Machine-learning estimates for possibly hypothetical materials (not simulated directly).

We ran ML-r²SCAN+rVV10 shifted to the HSE06 gap on monoclinic Y4CdSe7 in Cm, no. 8 and found that its predicted absorption onset energy minus bandgap is 0.827 eV.
When SrAg2SnF8 in P2/m is calculated with ML-r2SCAN, the non-SOC r2SCAN band gap is 1.81 eV.
When orthorhombic SrMg3Si3 in Cmcm, no. 63 is calculated with ML-r2SCAN, the absorption cross section per particle volume (C_abs/V) for a small sphere immersed in water, 700 to 1350 nm is 3.64 μm²/μm³.
We ran ML-r²SCAN and r²SCAN+rVV10 on orthorhombic C7H8BNO2 in Fmm2, no. 42 and found that its ionic contribution to the dielectric constant is 0.74.